Properties predicted by machine learning for materials that may not exist

We ran ML-r2SCAN with HSE06 band edges on H in an interstitial position in Zr3N4 in I-43d, #220 (remark: further charges may be stable) and found that its transition level below conduction band (+1/0) is 0.00 eV.

When YMgCu2Si2 in P-3m1, #164 is calculated with ML-DFT (r2SCAN), the mean sound speed is 4.00 km/s.

When Mg5MnV2O8 in Pm, #6 is calculated with ML-r2SCAN+U, the vibrational free energy (100 K) is 67.8 meV/atom.

When Au3BeFe5 in Imm2, #44 is calculated with ML-DFT (r2SCAN), the states at Fermi level is 0.471 per eV per atom.

When SrSeO3 in Ama2, #40 is calculated with ML-DFT (r2SCAN), the r2SCAN gap without the coupling is 4.48 eV.

We ran ML-DFT (r2SCAN) on Ba4BiSbO8 in Cmmm, #65 and found that its highest phonon frequency is 706 cm-1.

We ran ML-DFT (r2SCAN) on a neutral Zr vacancy in ScZrAg4 in P4/mmm, #123 and found that its change of the net moment by a vacancy is 0.003 μB.

When Sm3Mg2ZrTa10Ni2Ru12 in P-4m2 is calculated with ML-DFT (r2SCAN), the cohesive energy is 6.66 eV/atom.

When Li2CdPb in F-43m, #216 is calculated with ML-DFT (r2SCAN), the least unscreened plasma energy over polarisations is 2.48 eV.

When Cr2CuP2Pd22Au3 in R-3m, #166 is calculated with ML-DFT (r2SCAN), the cohesive energy is 4.13 eV/atom.

We ran ML-DFT (r2SCAN) on TiTa2S4 in C2/m, #12 and found that its Young's modulus is 168 GPa.

We ran ML-DFT (r2SCAN) on BiNb7O19 in P6322 and found that its refractive index is 2.47.

We ran ML-hybrid DFT (HSE06) on Ba2LaBS5 in P-1, #2 and found that its refractive index is 2.18.

When SrOxNy glass (O:N = 58:42) is calculated with ML-r2SCAN+rVV10 (remark: a learned potential made the glass), the mean bond length is 2.727 Å.

When Fm-3m Cu(110) on I4/mmm Ca4Sb2O(001) is calculated with ML-r2SCAN+rVV10 with HSE06 band edges (remark: this method failed a lab check), the hole barrier is 0.96 eV.

When Ti3SiORu in P42/mmc is calculated with ML-DFT (r2SCAN), the least unscreened plasma energy over polarisations is 2.42 eV.

When Ti6Nb4ZnIn8Rh3 in Amm2, #38 is calculated with ML-DFT (r2SCAN), the absorption of a small sphere in water (400 to 700 nm) is 13.0 μm²/μm³.

When B2Te2O9 in R-3, #148 is calculated with ML-hybrid DFT (HSE06), the estimated least direct gap is 4.46 eV.

We ran ML-r2SCAN shifted to the HSE06 gap on Cu2MgGeSe3S in Cm and found that its refractive index at long wavelengths is 2.77.

We ran ML-DFT (r2SCAN) on HfNiZn2 in Fm-3m, #225 and found that its colour CIELAB (L*) is 72.9.

We ran ML-r2SCAN+rVV10 and r2SCAN on SrSn3Te4 in P63/mmc, #194 and found that its total infrared intensity is 4162 km/mol.

When Hf2GaN in P63/mmc, #194 is calculated with ML-DFT (r2SCAN), the reflectance (dip in reflectance) is 49.9 %.

When Ba5In4 in C2/m, #12 is calculated with ML-DFT (r2SCAN), the cohesive energy is 2.71 eV/atom.

When Sc5NiZn4 in P4/mmm is calculated with ML-DFT (r2SCAN), the Young's modulus is 121 GPa.